Machine-learning estimates for real and hypothetical materials (not calculations)

compound, theory, remark, EWF [eV]
largely disordered NiTi on top of amorphous hafnium oxide, ML-r2SCAN meta-GGA, a learned potential made the glass; this method failed a lab check, 3.7